Calculated results with some random noise added

The oxygen-nitrogen pair (O_i–N_i) in silicon (Si) was studied in approximate DFT-HSE06, where its transition level above valence band (+1/-1) equals 0.84 eV.
Within approximate DFT-HSE06, the nitrogen-hydrogen pair (N_i–H_i) in gallium nitride (GaN) is found to have a transition level above valence band (+2/+1) of 0.42 eV.
The tin-nitrogen pair (Sn_Hf–N_O) in monoclinic hafnium oxide [P21/c, monoclinic] was studied in approximate DFT-HSE06, where its transition level above valence band (+1/-1) equals 1.69 eV.